crystal  symmetry  case  theory  IP [eV]
Zr11VO24(100) surface  #1  from the bulk band edges  ML-r2SCAN+U  5.35